{"formula": "tetragonal BeB2S4", "sg": "I-42m", "case": "Be_i center, optimal growth conditions for forming the defect", "xc": "ML-r2SCAN+rVV10 with HSE06 band edges", "remark": "further charges may be stable", "midgap formation energy [eV]": 3.32}
{"formula": "rhombohedral Mg2CoCr3S8", "sg": "R-3m", "case": "Sb_Mg center", "xc": "an ML model of the study of a defect (r2SCAN+rVV10, against HSE06's band edges, with one trapped carrier's self-interaction removed)", "remark": "further charges may be stable", "defect formation energy at mid-gap under the most favorable growth conditions [eV]": 0.65}
{"formula": "monoclinic Ca4ThMg2Ge4O16", "sg": "C2/m", "case": "Ge_Mg center, optimal growth conditions for forming the defect", "xc": "ML-r2SCAN with HSE06 band edges", "remark": "further charges may be stable", "midgap formation energy [eV]": 0.00}
{"formula": "monoclinic Sc2Si2O7 (scandium pyrosilicate)", "sg": "C2/m", "case": "Ca_Sc center, optimal growth conditions for forming the defect", "xc": "ML-r2SCAN with HSE06 band edges", "remark": "further charges may be stable", "midgap formation energy [eV]": 0.22}
{"formula": "cubic Zn4Te3S", "sg": "P-43m", "case": "Ag_Zn center, optimal growth conditions for forming the defect", "xc": "ML-r2SCAN+rVV10 with HSE06 band edges", "remark": "further charges may be stable", "midgap formation energy [eV]": 0.02}
{"formula": "monoclinic Ag2GeS3", "sg": "P21/c", "case": "N_S center, optimal growth conditions for forming the defect", "xc": "ML-r2SCAN with HSE06 band edges", "remark": "further charges may be stable", "midgap formation energy [eV]": 2.51}
{"formula": "cubic Sr6ZrO8", "sg": "Fm-3m", "case": "La_Sr center, optimal growth conditions for forming the defect", "xc": "ML-r2SCAN with HSE06 band edges", "remark": "further charges may be stable", "midgap formation energy [eV]": -1.48}
{"formula": "trirutile-type magnesium ditantalate", "case": "As_O center, optimal growth conditions for forming the defect", "xc": "ML-r2SCAN with HSE06 band edges", "remark": "further charges may be stable", "midgap formation energy [eV]": 2.30}
{"formula": "AlIrV2O8", "sg": "C2/m", "case": "V vacancy, in the growth that favours it most", "xc": "ML-r2SCAN with HSE06 band edges", "remark": "further charges may be stable", "midgap formation energy [eV]": 4.27}
{"formula": "triclinic MnP4 (manganese tetraphosphide)", "sg": "P-1", "case": "Sc_P center, optimal growth conditions for forming the defect", "xc": "ML-r2SCAN with HSE06 band edges", "remark": "further charges may be stable", "midgap formation energy [eV]": 2.83}
{"formula": "rhombohedral Fe2Se3 (diiron triselenide)", "sg": "R-3c", "case": "S_Se center, optimal growth conditions for forming the defect", "xc": "ML-r2SCAN with HSE06 band edges", "remark": "further charges may be stable", "midgap formation energy [eV]": 0.23}
{"formula": "triclinic La3Mo4O16F", "sg": "P-1", "case": "Zr_La center, optimal growth conditions for forming the defect", "xc": "ML-r2SCAN with HSE06 band edges", "remark": "further charges may be stable", "midgap formation energy [eV]": 0.36}
{"formula": "monoclinic SrLa3SbSe4", "sg": "Cm", "case": "S_Se center, optimal growth conditions for forming the defect", "xc": "ML-r2SCAN with HSE06 band edges", "remark": "further charges may be stable", "midgap formation energy [eV]": 0.10}
{"formula": "YTaO4", "sg": "C2/c", "case": "interstitial S", "xc": "an ML model of the study of a defect (r2SCAN, against HSE06's band edges)", "remark": "further charges may be stable", "defect formation energy at mid-gap under the most favorable growth conditions [eV]": 4.62}
{"formula": "cubic Mg6SbAs3", "sg": "Ia-3", "case": "Sn_As center, optimal growth conditions for forming the defect", "xc": "ML-r2SCAN with HSE06 band edges", "remark": "further charges may be stable", "midgap formation energy [eV]": 1.23}
{"formula": "tetragonal SrAl2S4 (strontium thioaluminate)", "sg": "I-4", "case": "Cl_S center, optimal growth conditions for forming the defect", "xc": "ML-r2SCAN+rVV10 with HSE06 band edges", "remark": "further charges may be stable", "midgap formation energy [eV]": 0.59}
{"formula": "monoclinic CdZn3P8", "sg": "C2", "case": "Te_P center, optimal growth conditions for forming the defect", "xc": "ML-r2SCAN with HSE06 band edges", "remark": "further charges may be stable", "midgap formation energy [eV]": 1.17}
{"formula": "orthorhombic CaH2 (calcium dihydride)", "sg": "Pnma", "case": "Ca_i center, optimal growth conditions for forming the defect", "xc": "ML-r2SCAN with HSE06 band edges", "remark": "further charges may be stable", "midgap formation energy [eV]": 2.93}
{"formula": "triclinic Li8Ta2O9", "sg": "P-1", "case": "Tm_Li center, optimal growth conditions for forming the defect", "xc": "ML-r2SCAN with HSE06 band edges", "remark": "further charges may be stable", "midgap formation energy [eV]": -1.45}
{"formula": "Ca3Si2O7", "sg": "P21/c", "case": "Rh on Si's site", "xc": "an ML model of the study of a defect (r2SCAN, against HSE06's band edges)", "remark": "further charges may be stable", "defect formation energy at mid-gap under the most favorable growth conditions [eV]": 2.22}
{"formula": "Sb2Se3", "sg": "P21/c", "case": "F on Se's site, in the growth that favours it most", "xc": "ML-r2SCAN+rVV10 with HSE06 band edges", "remark": "further charges may be stable", "midgap formation energy [eV]": 0.84}
{"formula": "orthorhombic FeSe2 (iron diselenide)", "sg": "Pnnm", "case": "Cu_Fe center", "xc": "an ML model of the study of a defect (r2SCAN, against HSE06's band edges)", "remark": "further charges may be stable", "defect formation energy at mid-gap under the most favorable growth conditions [eV]": 0.91}
{"formula": "Cs3As", "sg": "P63/mmc", "case": "N on As's site, in the growth that favours it most", "xc": "ML-r2SCAN+rVV10 with HSE06 band edges", "remark": "further charges may be stable", "midgap formation energy [eV]": 1.48}
{"formula": "orthorhombic Ca3AlP3", "sg": "Pnma", "case": "C_P center, optimal growth conditions for forming the defect", "xc": "ML-r2SCAN with HSE06 band edges", "remark": "further charges may be stable", "midgap formation energy [eV]": 1.87}
{"formula": "orthorhombic InGe3N5", "sg": "P212121", "case": "C_N center, optimal growth conditions for forming the defect", "xc": "ML-r2SCAN with HSE06 band edges", "remark": "further charges may be stable", "midgap formation energy [eV]": 2.66}
{"formula": "orthorhombic Ca3GeSe3S", "sg": "Pmn21", "case": "Li_Ge center, optimal growth conditions for forming the defect", "xc": "ML-r2SCAN+rVV10 with HSE06 band edges", "remark": "further charges may be stable", "midgap formation energy [eV]": -0.13}
{"formula": "cubic Ga4As3P", "sg": "P-43m", "case": "C_As center, optimal growth conditions for forming the defect", "xc": "ML-r2SCAN with HSE06 band edges", "remark": "further charges may be stable", "midgap formation energy [eV]": 1.30}
{"formula": "monoclinic FeSbSe", "sg": "P21/c", "case": "I_Se center, optimal growth conditions for forming the defect", "xc": "ML-r2SCAN with HSE06 band edges", "remark": "further charges may be stable", "midgap formation energy [eV]": 1.94}
{"formula": "nordenskiöldine (CaSn(BO3)2)", "case": "F_O center, optimal growth conditions for forming the defect", "xc": "ML-r2SCAN with HSE06 band edges", "remark": "further charges may be stable", "midgap formation energy [eV]": 0.87}
{"formula": "monoclinic Sr2PtHfO6", "sg": "C2/m", "case": "Pt_i center, optimal growth conditions for forming the defect", "xc": "ML-r2SCAN with HSE06 band edges", "remark": "further charges may be stable", "midgap formation energy [eV]": 5.58}
{"formula": "orthorhombic Gd2CuO4 (gadolinium copper oxide)", "sg": "Pnna", "case": "Gd_i center, optimal growth conditions for forming the defect", "xc": "ML-r2SCAN with HSE06 band edges", "remark": "further charges may be stable", "midgap formation energy [eV]": 4.73}
{"formula": "triclinic MgBeAl2Sb2Te2", "sg": "P-1", "case": "Te_Sb center, optimal growth conditions for forming the defect", "xc": "ML-r2SCAN+rVV10 with HSE06 band edges", "remark": "further charges may be stable", "midgap formation energy [eV]": 0.56}